# ML estimates for materials that may not exist

compound & symmetry & case & functional & remark & result \\
\hline
amorphous Ta66Hf34 oxide & - & - & ML-r²SCAN+rVV10 & a learned potential made the glass & Young's modulus 106 GPa \\
junction between β-Al0.25In0.5Ga1.25O3 and β-(Al0.125Ga0.875)2O3 grown on β-Ga2O3(001) & - & - & an ML model of a dielectric-dependent hybrid + SOC & this method failed a lab check & valence band offset (β-Al0.25In0.5Ga1.25O3 relative to β-Al0.25Ga1.75O3) 0.2 eV \\
Y0.52B0.36Ta0.12O1.62 glass & - & - & ML-r²SCAN+rVV10 & a learned potential made the glass & Young's modulus 97 GPa \\
R-3c LaCuO3(01-12)/P4/nmm BiOF(001) interface & - & - & ML-r²SCAN+rVV10 & this method failed a lab check & interfacial work of separation 1.2 J m⁻² \\
monoclinic Tb3Mn16Fe25Co3 & P2/m & - & ML-r²SCAN & - & ħω_p 2.1 eV \\
Rh2LuTa & Fm-3m & (100) surface & ML-r²SCAN & - & vacuum work function 3.8 eV \\
rhombohedral H4TlCu2SbF12 & R-3 & - & ML-HSE & - & ΔEf -1.8 eV atom⁻¹ \\
tetragonal MgHfMoO6 & P4_2nm & - & ML-HSE & - & estimated band gap 3.1 eV \\
Sr3(BO3)P & P63/mmc & - & ML-r²SCAN & - & hole effective mass 1.8 m₀ \\
R-3c InF3(01-12) on P63/mmc BN(0001) & - & - & ML-r²SCAN+rVV10 with HSE06 band edges & - & valence band offset (InF3 relative to BN) -4.7 eV \\
VSi2 contact to N-terminated diamond(100) & - & - & ML-r²SCAN with HSE06 band edges & this method failed a lab check & n-SBH 3.1 eV \\
orthorhombic Cs2Rb2HfSiAs4 & Ibam & - & ML-r²SCAN+rVV10 & - & hole effective mass 0.8 m₀ \\
amorphous Hf96Mg4 oxide & - & - & ML-r²SCAN with HSE06's shift & a learned potential made the glass; this method failed a lab check & estimated Tauc optical gap 5.5 eV \\
Hf(0001) coating on rutile-structured GeO2(101) & - & - & ML-r²SCAN+rVV10 with HSE06 band edges & - & n-SBH 0.4 eV \\
junction between In0.625Ga0.375As0.8125P0.1875 and InGaAs (In content 62.5%) grown on AlAs(001) & - & - & ML-HSE06 + SOC & this method failed a lab check & valence band offset (In0.625Ga0.375As0.8125P0.1875 relative to In0.625Ga0.375As) -0.1 eV \\
(11-1) monoclinic Ti3MnNbB4Au3 surface & C2/c & - & ML-RPBE & - & oxygen adsorption energy calculated with the RPBE functional -1.6 eV \\